1. Ta5Mo3WN9 (space group C2/m): ML-r2SCAN estimated Eg 0.00 eV
2. Ba2SeTe (space group R-3m, No. 166), at T = 300 K: ML-r²SCAN+rVV10 isotopically pure lattice thermal conductivity 5.7 W/m·K